## RbCsAs3 (Fmmm)
ML-r2SCAN + SOC results
valence spin splitting: 0.00 meV